| compound | space group | functional | ε(0) |
|---|---|---|---|
| Ra2CaCuFe2F14 | No. 15 | ML-r²SCAN+U and HSE06 | 9.9 |
| MgMnP4 | No. 5 | ML-HSEsol | 21.7 |
| Ba3As2 | No. 164 | ML-r²SCAN and r²SCAN+rVV10 | 22.4 |
| CaLa2NbO6 | R-3 | ML-r2SCAN | 32.4 |
| Y2LuVO7 | Pnma | ML-r2SCAN | 22.5 |
| CaAl2SiO6 | No. 5 | ML-r2SCAN | 8.9 |
| YSnBi3Mo2O14 | No. 14 | ML-r²SCANh | 38.8 |
| NaLiSb2Se4 | No. 166 | ML-r2SCAN | 114 |
| LiTmO2 | No. 14 | ML-r2SCAN | 11.9 |
| SrSc2(MnO4)2 | P21/c | ML-r²SCAN and HSE06 | 16.9 |
| KBa2P3I5N7 | No. 4 | ML-r²SCAN and r²SCAN+rVV10 | 8.5 |
| Ag2FeAlSi4O12 | No. 5 | ML-r²SCAN+U, with HSE06's ε∞ | 8.0 |